# Approximate values from a learned model

We ran ML-r²SCAN on monoclinic Y3Si2Te6RhSe3 [P21/m] and found that its electronic band gap at the r2SCAN level without SOC is 0.70 eV.
When triclinic TiSi7As8S8 [P1] is calculated with ML-r²SCAN, the electronic band gap at the r2SCAN level without SOC is 0.82 eV.
When cubic Cs3SbSe4 [I-43m] is calculated with ML-r²SCAN, the electronic band gap at the r2SCAN level without SOC is 2.13 eV.
When C9H6N2OS2 [P-1] is calculated with ML-r²SCAN, the electronic band gap at the r2SCAN level without SOC is 1.97 eV.